Compound	Theory	Remark	Result
Si₂₀Ge₉Te₄₇Se₂₄ glass	ML-hybrid DFT (HSE06)	a learned potential made the glass	predicted gap without tail states 1.75 eV
Bi₂₀Ge₃₁Te₄₁Sb₈ glass	ML-r2SCAN+D3	a learned potential made the glass	predicted gap without tail states 1.03 eV
amorphous Sb20As19Se39Te22	ML-r2SCAN+D3	a learned potential made the glass	predicted gap without tail states 1.26 eV
amorphous Y55Sr32Ga13 oxide	ML-hybrid DFT (HSE06)	a learned potential made the glass	predicted gap with tail states 4.46 eV